Learned estimates of DFT results for materials that may not exist:

Within ML-DFT-HSE06, the N_{O} defect in Al2O4Sr in Cmcm (remark: further charges may be stable) is found to have a (0/-1) CTL above the VBM of 2.06 eV.

Nb on W's site in Gd2WO6 in P212121 was studied in ML-DFT-HSE06 (remark: further charges may be stable), where its (0/-1) CTL above the VBM equals 1.11 eV.

Within ML-r²SCAN with HSE06 band edges, the H_{i} defect in B24CMg2 in P-4n2 (remark: further charges may be stable) is found to have a (0/-1) CTL above the VBM of 2.67 eV.

Within ML-r²SCAN with HSE06 band edges, S on In's site in In2S3 in Cc (remark: further charges may be stable) is found to have a (0/-1) CTL above the VBM of 0.87 eV.

Within ML-DD-RSH-CAM, the Sn_{Se} defect in Al2SeSn in R3m (remark: further charges may be stable) is found to have a (0/-1) CTL above the VBM of 0.45 eV.

Within ML-r²SCAN with HSE06 band edges, the In_{i} defect in H5PdRb3 in P4/mbm (remark: further charges may be stable) is found to have a (0/-1) CTL above the VBM of 3.03 eV.

The Mg_{La} defect in LaPS4 in I41/acd was studied in ML-r²SCAN+rVV10 with HSE06 band edges (remark: further charges may be stable), where its (0/-1) CTL above the VBM equals 1.00 eV.

Within ML-DD-RSH-CAM, S on Cl's site in Rb2TeCl4 in P4/mmm (remark: further charges may be stable) is found to have a (0/-1) CTL above the VBM of 2.61 eV.

Within ML-r²SCAN with HSE06 band edges, the Va_{Pt} defect in PtTe2Th in P3m1 (remark: further charges may be stable) is found to have a (0/-1) CTL above the VBM of 0.30 eV.

Within ML-r²SCAN with HSE06 band edges, the N_{S} defect in Ge9Mg2S5Se7Zn in P-1 (remark: further charges may be stable) is found to have a (0/-1) CTL above the VBM of 0.10 eV.

Within ML-DFT-HSE06, the Be_{B} defect in BNa3P2 in P21/c (remark: further charges may be stable) is found to have a (0/-1) CTL above the VBM of 0.57 eV.

The Mg_{Y} defect in F5SrY in C2/c was studied in ML-DFT-HSE06 (remark: further charges may be stable), where its (0/-1) CTL above the VBM equals 1.58 eV.